ML estimates for possibly hypothetical materials (not first-principles results)

[ML-r²SCAN] orthorhombic La6AuIn5 (Cmmm, No. 65): reflectance (650 nm) = 58.8 %
[ML-r²SCAN] BaCa(CO3)2 (Pmc21): largest harvesting figure = 0.79 GPa
[ML-r²SCAN] monoclinic Ti3Pd2Ag (C2/m, No. 12): mean interband ε2 from 800 to 2500 nm = 44.9
[ML-r2SCAN+U] rhombohedral ScSMn2O6 (R3, No. 146): electron mass (in the ab plane) = 2.39 m_e